Note: every value here is a machine-learned estimate of the named method's result; none was calculated or measured. Some random noise has been added.

With exchange and correlation described by surrogate r2SCAN+rVV10, the relaxed film-substrate work of separation for RuAl(110) deposited over 8.1 atoms/nm² of F on rhombohedral oxyfluoride-type YOF(0001) (remark: this method failed a lab check: a work of adhesion's change between two substrates) is 0.36 J/m2.
The predicted relaxed work of adhesion for Ti(0001)/paratellurite-type TeO2(101) with 7.0e14 Mg atoms per square centimetre between film and substrate (remark: this method failed a lab check: a work of adhesion's change between two substrates), using surrogate r2SCAN+rVV10, is 5.6 J/m².
At the surrogate r2SCAN+rVV10 level, the work of separation (relaxed, with the impurity staying on whichever surface gives the lower energy) for Ag(111) bonded to TiO2(110) (rutile structure) with 2/3 ML of Mg in between (remark: this method failed a lab check: a work of adhesion's change between two substrates) is about 2.2 J/m².
System: the Tl(0001)/O-ended delafossite-type PtCoO2(0001) interface with O at 0.44 monolayer coverage (remark: not checked against measurements); functional: surrogate r2SCAN; work of separation (relaxed separated slabs minus the joined interface, per unit area, with the impurity on its preferred side): about 1.53 J/m2.
In this work, the work of separation for the Ag(111)/N-ended Ta2N(-12-11) (ε-Fe2N structure) junction incorporating O at an areal density of 5.9 nm^-2 (remark: not checked against measurements) at the surrogate r2SCAN level is about 0.88 J/m2.
For the Na(110)/rhombohedral perovskite-type LaAlO3(10-10) junction incorporating a sheet density of 7.1e14 Al atoms per cm² (remark: not checked against measurements), the relaxed adhesion energy (work per area to split the interface, minimized over which surface keeps the impurity) expected from surrogate r2SCAN is about 0.73 J/m².
Checked the surrogate r2SCAN work of separation after relaxation for a layer of Sr(001) on a substrate of litharge-type SnO(001) with Si at 2/3 monolayer coverage sandwiched between them (remark: not checked against measurements) and got about 0.5 J/m2.
For the Ir(111)/B-ended TiB2(0001) (aluminium diboride structure) junction incorporating Cl at an areal density of 7.2 nm^-2 (remark: not checked against measurements), the relaxed work of separation (impurity left on the energetically preferred surface) expected from surrogate r2SCAN is 0.01 J/m2.
System: delafossite-type PtCoO2(01-12) covered first with H at an areal density of 10.1 nm^-2 and then with TiAl(101) (remark: not checked against measurements); functional: surrogate r2SCAN; work of separation (relaxed, with the impurity staying on whichever surface gives the lower energy): 2.0 J/m².
With exchange and correlation described by surrogate r2SCAN+rVV10, the impurity-modified work of separation for the TiN(001)/VB(111) (CrB structure) stack with a sheet density of 5.7e14 N atoms per cm² between the layers (remark: this method has passed no lab check, and failed one on pairs that react) is about 1.4 J/m².
Result for B-ended aluminium diboride-type TiB2(0001) covered first with 7.2 atoms/nm² of Mn and then with Ir(111) (remark: not checked against measurements), surrogate r2SCAN level, work of separation (relaxed separated slabs minus the joined interface, per unit area, with the impurity on its preferred side): 3.5 J/m².
This section concerns the interface between Cd(0001) and ReB2(10-10) (rhenium diboride structure) containing 1.2e15 Mn atoms per square centimetre (remark: this method has passed no lab check, and failed one on pairs that react), whose work of separation after relaxation in surrogate r2SCAN+rVV10 is about 3.1 J/m2.
Note that the surrogate r2SCAN+rVV10 separation energy per unit area (after relaxation, impurity kept on the side that minimizes the energy) for MoN(10-11) (δ-MoN structure) coated with Rh(111), with 2/3 ML of S at the boundary (remark: this method has passed no lab check, and failed one on pairs that react) is 2.30 J/m².
Our surrogate r2SCAN+rVV10 estimate of the work of separation for Rh(111) bonded to O-ended PtCoO2(0001) (delafossite structure) with 8.3e14 Mn atoms per square centimetre in between (remark: this method has passed no lab check, and failed one on pairs that react) is about 4.2 J/m².
For Cu(111) in contact with lithium niobate-type LiNbO3(11-20) across an interface containing B at 0.20 monolayer coverage (remark: not checked against measurements), surrogate r2SCAN gives the relaxed work of separation (impurity left on the energetically preferred surface) as 1.0 J/m2.
Based on surrogate r2SCAN, the relaxed work of adhesion for the Ag(111)-on-Ta3N5(110) (pseudobrookite structure) interface carrying S at an areal density of 4.4 nm^-2 (remark: not checked against measurements) is estimated at about 0.3 J/m2.
